{"formula": "β-Ga0.75Al1.25O3–β-Ga2O3 heterointerface, pseudomorphic on β-Al0.25Ga1.75O3(001)", "xc": "an ML model of a dielectric-dependent hybrid with spin–orbit coupling", "remark": "this method failed a lab check", "conduction band step from β-Al1.25Ga0.75O3 to β-Ga2O3 [eV]": -1.14}
{"formula": "SrTi0.25Hf0.75O3–BaTi0.75Zr0.25O3 heterointerface, pseudomorphic on CaZrO3(001)", "xc": "an ML model of a dielectric-dependent hybrid with spin–orbit coupling", "remark": "this method failed a lab check", "conduction band step from SrHf0.75Ti0.25O3 to BaZr0.25Ti0.75O3 [eV]": -1.12}
{"formula": "KTa0.75Nb0.25O3/Ca0.5Pb0.5SnO3 on AgNbO3(001)", "xc": "an ML model of a dielectric-dependent hybrid with spin–orbit coupling", "remark": "this method failed a lab check", "conduction band step from KTa0.75Nb0.25O3 to Ca0.5Pb0.5SnO3 [eV]": 0.88}
{"formula": "KSb0.75Ta0.25O3–CaZrO3 heterointerface, pseudomorphic on BaZr0.75Sn0.25O3(001)", "xc": "an ML model of a dielectric-dependent hybrid with spin–orbit coupling", "remark": "this method failed a lab check", "conduction band step from KTa0.25Sb0.75O3 to CaZrO3 [eV]": 3.43}
{"formula": "Ba0.5Ca0.5Hf0.25Sn0.75O3–CaSnO3 heterointerface, pseudomorphic on PbTiO3(001)", "xc": "an ML model of a dielectric-dependent hybrid with spin–orbit coupling", "remark": "this method failed a lab check", "conduction band step from Ba0.5Ca0.5Hf0.25Sn0.75O3 to CaSnO3 [eV]": -0.44}
{"formula": "BaTiO3–PbGe0.5Hf0.5O3 heterointerface, pseudomorphic on KTaO3(001)", "xc": "an ML model of a dielectric-dependent hybrid with spin–orbit coupling", "remark": "this method failed a lab check", "conduction band step from BaTiO3 to PbHf0.5Ge0.5O3 [eV]": 0.51}
{"formula": "β-AlGa0.5In0.5O3–β-AlGaO3 heterointerface, pseudomorphic on β-Ga2O3(010)", "xc": "an ML model of a dielectric-dependent hybrid with spin–orbit coupling", "remark": "this method failed a lab check", "conduction band step from β-AlIn0.5Ga0.5O3 to β-AlGaO3 [eV]": 1.06}
{"formula": "SrTi0.75Sn0.25O3–KNbO3 heterointerface, pseudomorphic on La0.5Y0.5ScO3(001)", "xc": "an ML model of a dielectric-dependent hybrid with spin–orbit coupling", "remark": "this method failed a lab check", "conduction band step from SrSn0.25Ti0.75O3 to KNbO3 [eV]": -0.73}
{"formula": "β-In0.25Al0.75GaO3–β-Al1.5In0.25Ga0.25O3 heterointerface, pseudomorphic on β-Al1.25In0.25Ga0.5O3(010)", "xc": "an ML model of a dielectric-dependent hybrid with spin–orbit coupling", "remark": "this method failed a lab check", "conduction band step from β-Al0.75In0.25GaO3 to β-Al1.5In0.25Ga0.25O3 [eV]": 0.47}
{"formula": "La0.5Bi0.5Al0.25Sc0.75O3/Sr0.5Pb0.5Hf0.5Ti0.5O3 on KTaO3(001)", "xc": "an ML model of a dielectric-dependent hybrid with spin–orbit coupling", "remark": "this method failed a lab check", "conduction band step from La0.5Bi0.5Al0.25Sc0.75O3 to Sr0.5Pb0.5Hf0.5Ti0.5O3 [eV]": -0.28}
{"formula": "β-AlGa0.75In0.25O3–β-AlGaO3 heterointerface, pseudomorphic on β-Al1.25In0.25Ga0.5O3(001)", "xc": "an ML model of a dielectric-dependent hybrid with spin–orbit coupling", "remark": "this method failed a lab check", "conduction band step from β-AlIn0.25Ga0.75O3 to β-AlGaO3 [eV]": 0.41}
{"formula": "YGaO3–Ba0.5Sr0.5Ti0.25Ge0.75O3 heterointerface, pseudomorphic on NaNbO3(001)", "xc": "an ML model of a dielectric-dependent hybrid with spin–orbit coupling", "remark": "this method failed a lab check", "conduction band step from YGaO3 to Ba0.5Sr0.5Ti0.25Ge0.75O3 [eV]": -1.92}
{"formula": "SrZr0.75Sn0.25O3/KNbO3 on BiScO3(001)", "xc": "an ML model of a dielectric-dependent hybrid with spin–orbit coupling", "remark": "this method failed a lab check", "conduction band step from SrZr0.75Sn0.25O3 to KNbO3 [eV]": -2.90}
{"formula": "BaZrO3–LaInO3 heterointerface, pseudomorphic on SrZr0.25Hf0.75O3(001)", "xc": "an ML model of a dielectric-dependent hybrid with spin–orbit coupling", "remark": "this method failed a lab check", "conduction band step from BaZrO3 to LaInO3 [eV]": 0.03}
{"formula": "β-AlGaO3–β-In0.5Al0.5GaO3 heterointerface, pseudomorphic on β-AlIn0.25Ga0.75O3(010)", "xc": "an ML model of a dielectric-dependent hybrid with spin–orbit coupling", "remark": "this method failed a lab check", "conduction band step from β-AlGaO3 to β-Al0.5In0.5GaO3 [eV]": -1.25}
{"formula": "La0.5Bi0.5Al0.75Sc0.25O3–NaSbO3 heterointerface, pseudomorphic on SrTiO3(001)", "xc": "an ML model of a dielectric-dependent hybrid with spin–orbit coupling", "remark": "this method failed a lab check", "conduction band step from La0.5Bi0.5Al0.75Sc0.25O3 to NaSbO3 [eV]": -1.96}